BaAcAgTeSe2 in Cmcm
functional: ML-r2SCAN+rVV10
remark: without LO-TO splitting
top optical phonon: 159 cm⁻¹

EuCuWO6 in P-31c
functional: ML-r2SCAN meta-GGA
remark: without LO-TO splitting
top optical phonon: 774 cm⁻¹

Ca3PrPWN4 in R3m
functional: ML-r2SCAN meta-GGA
remark: without LO-TO splitting
top optical phonon: 846 cm⁻¹

K2BeSnTe4 in I-42m
functional: ML-HSEsol
remark: without LO-TO splitting
top optical phonon: 410 cm⁻¹

SmAlSF4 in Cmcm
functional: ML-r2SCAN meta-GGA
remark: without LO-TO splitting
top optical phonon: 679 cm⁻¹

Mg3Ni5O8 in Cmmm
functional: ML-r2SCAN+U
remark: without LO-TO splitting
top optical phonon: 570 cm⁻¹

PInO in R3m
functional: ML-r2SCAN meta-GGA
remark: without LO-TO splitting
top optical phonon: 603 cm⁻¹

Li2La2Ti3O10 in P-1
functional: ML-r2SCAN meta-GGA
remark: without LO-TO splitting
top optical phonon: 860 cm⁻¹

Sr2Mg4Al3As3Pd10 in Cm
functional: ML-r2SCAN meta-GGA
remark: without LO-TO splitting
top optical phonon: 321 cm⁻¹

NbNi3 in I4/mmm
functional: ML-r2SCAN meta-GGA
remark: without LO-TO splitting
top optical phonon: 249 cm⁻¹

MgCuAs in P4/nmm
functional: ML-r2SCAN meta-GGA
remark: without LO-TO splitting
top optical phonon: 258 cm⁻¹

AlFeH2O4 in Pnma
functional: ML-r2SCAN+U
remark: without LO-TO splitting
top optical phonon: 3249 cm⁻¹

Zr4V4O11 in Pm
functional: ML-r2SCAN+U
remark: without LO-TO splitting
top optical phonon: 650 cm⁻¹

BaNiCo3O8 in R-3m
functional: ML-r2SCAN+U
remark: without LO-TO splitting
top optical phonon: 633 cm⁻¹

HfCr2 in Fd-3m
functional: ML-r2SCAN meta-GGA
remark: without LO-TO splitting
top optical phonon: 317 cm⁻¹

BaZnNbN3 in Cc
functional: ML-HSE06 hybrid DFT
remark: without LO-TO splitting
top optical phonon: 883 cm⁻¹

Na4Mg6Zn3O12 in P1
functional: ML-r2SCAN meta-GGA
remark: without LO-TO splitting
top optical phonon: 672 cm⁻¹

Al2VCl8 in C2/c
functional: ML-r2SCAN+U+rVV10
remark: without LO-TO splitting
top optical phonon: 553 cm⁻¹

Sr3Al2TiS9 in P-3m1
functional: ML-r2SCAN meta-GGA
remark: without LO-TO splitting
top optical phonon: 460 cm⁻¹

CaS2O6 in C2/m
functional: ML-r2SCAN+U
remark: without LO-TO splitting
top optical phonon: 1268 cm⁻¹

Pr9Zr17Si36Ni12 in R-3
functional: ML-r2SCAN meta-GGA
remark: without LO-TO splitting
top optical phonon: 422 cm⁻¹

YCu3S3 in R-3
functional: ML-r2SCAN meta-GGA
remark: without LO-TO splitting
top optical phonon: 324 cm⁻¹

Mg3Al2S6 in R3
functional: ML-r2SCAN meta-GGA
remark: without LO-TO splitting
top optical phonon: 474 cm⁻¹

Na4SnBS5 in C2
functional: ML-r2SCAN+rVV10
remark: without LO-TO splitting
top optical phonon: 802 cm⁻¹